Surrogate-model predictions

At the ML-HSE06 level, an In vacancy paired with a V_In vacancy in bixbyite In2O3 (remark: shallow levels aren't counted) shows a +2/+1 ionization level above the VBM of 0.59 eV.